Estimates, from a fitted model

For each compound: ML-estimated band gap [eV]; ML-estimated shear modulus μ [GPa]
Cs3Sb1.1Bi0.9Cl9 2.81 7.8
Pb0.19Sr1.81ZnWO6 3.49 53
Nb2Cs3AgSe12 1.36 9
Cs2AgLu0.95In0.05Cl6 5.29 12
Mo2Eu2Se7 0.85 21
Ru2Cs5Cl11 1.72 6.5
LaBaFe2O5 1.45 65
ZnHg2S3 1.34 21